Surrogate-model predictions

With ML-r²SCAN+rVV10, we obtain for the Tb(10-10)/LaZn5(10-10) interface a work of separation W_sep of 2.7 J/m2.
With ML-r²SCAN+rVV10, we obtain for the ZrOS(110)/BAs(110) interface a work of separation W_sep of 1.11 J/m2.
With ML-r²SCAN+rVV10, we obtain for Im-3m V(110) on P63mc CuI(11-20) (remark: this method failed a lab check: work of separation) a work of separation W_sep of 1.82 J/m2.
Calculations on RuAl(110) on Sr-ended SrSnO3(010) (orthorhombic perovskite structure) with ML-r²SCAN+rVV10 (remark: this method failed a lab check: a work of adhesion's change between two substrates) yield a work of separation W_sep of 0.91 J/m2.
With ML-r²SCAN+rVV10, we obtain for the Ti3AlN(111)/Mg(0001) interface a work of separation W_sep of 2.14 J/m2.
Calculations on the YGe3(010)/YbHg(100) interface with ML-r²SCAN+rVV10 yield a work of separation W_sep of 2.47 J/m2.
With ML-r²SCAN+rVV10, we obtain for the Cr3Si(100)/PdAs2(100) interface a work of separation W_sep of 3.29 J/m2.
Calculations on the MnAs(10-10)/Ti3AlN(100) interface with ML-r²SCAN+rVV10 yield a work of separation W_sep of 2.3 J/m2.
With ML-r²SCAN+rVV10, we obtain for the PtSe2(0001)/tetragonal MoO2(101) interface a work of separation W_sep of 0.66 J/m2.
With ML-r²SCAN+rVV10, we obtain for the Pt3Ge(211)/Ti3Al(10-10) interface a work of separation W_sep of 5.16 J/m2.
With ML-r²SCAN+rVV10, we obtain for the hexagonal C(0001)/CoPt(100) interface a work of separation W_sep of 1.07 J/m2.
Calculations on the cubic GaN(100)/AgLaOS(001) interface with ML-r²SCAN+rVV10 yield a work of separation W_sep of 2.32 J/m2.
Calculations on the Th3Sb4(110)/AgI(110) interface with ML-r²SCAN+rVV10 yield a work of separation W_sep of 1.05 J/m2.
Calculations on the TaSe3(001)/Ni3Se2(01-12) interface with ML-r²SCAN+rVV10 yield a work of separation W_sep of 0.4 J/m2.
With ML-r²SCAN+rVV10, we obtain for CoAl(110) on top of molybdenum disilicide-structured WSi2(110) (remark: this method has passed no lab check, and failed one on pairs that react) a work of separation W_sep of 4.11 J/m2.
Calculations on Ni(111) on top of rock salt-structured VN(001) with ML-r²SCAN+rVV10 (remark: this method has passed no lab check, and failed one on pairs that react) yield a work of separation W_sep of 2.84 J/m2.
With ML-r²SCAN+rVV10, we obtain for the Mo(110)/CoSi(100) interface a work of separation W_sep of 4.39 J/m2.
With ML-r²SCAN+rVV10, we obtain for the Li(100)/Ti3InN(100) interface a work of separation W_sep of 1.58 J/m2.
With ML-r²SCAN+rVV10, we obtain for the IrSi(101)/ThN(100) interface a work of separation W_sep of 2.63 J/m2.
With ML-r²SCAN+rVV10, we obtain for the Zr5Al3C(10-10)/Ni(110) interface a work of separation W_sep of 4.23 J/m2.
Calculations on the Bi(01-12)/MgSb2O6(001) interface with ML-r²SCAN+rVV10 (remark: this method failed a lab check: work of separation) yield a work of separation W_sep of 1.66 J/m2.
With ML-r²SCAN+rVV10, we obtain for the V6Si5(010)/Pt3Ge2(101) interface a work of separation W_sep of 3.33 J/m2.
Calculations on the CdP2(100)/RbSmO2(10-14) interface with ML-r²SCAN+rVV10 yield a work of separation W_sep of 0.68 J/m2.
Calculations on the K(100)/Na(100) interface with ML-r²SCAN+rVV10 yield a work of separation W_sep of 0.28 J/m2.
With ML-r²SCAN+rVV10, we obtain for CuAu(101) on top of SiO2(101) (α-cristobalite type) (remark: this method failed a lab check: a work of adhesion's change between two substrates) a work of separation W_sep of 0.4 J/m2.
Calculations on the Pa(110)/Pd7Se2(001) interface with ML-r²SCAN+rVV10 yield a work of separation W_sep of 4.32 J/m2.
Calculations on the PtGe2(110)/Na(100) interface with ML-r²SCAN+rVV10 yield a work of separation W_sep of 1.37 J/m2.
Calculations on the MgAl2C2(0001)/PbS(100) interface with ML-r²SCAN+rVV10 yield a work of separation W_sep of 0.83 J/m2.
Calculations on the V2C(110)/TaRu(101) interface with ML-r²SCAN+rVV10 yield a work of separation W_sep of 4.54 J/m2.
With ML-r²SCAN+rVV10, we obtain for the AgScSe2(10-12)/SrH2(001) interface a work of separation W_sep of 0.75 J/m2.
Calculations on the SrPd5(10-10)/LiBr(100) interface with ML-r²SCAN+rVV10 (remark: this method failed a lab check: work of separation) yield a work of separation W_sep of 0.57 J/m2.
Calculations on the Pd4Se(110)/TiAl(101) interface with ML-r²SCAN+rVV10 yield a work of separation W_sep of 4.6 J/m2.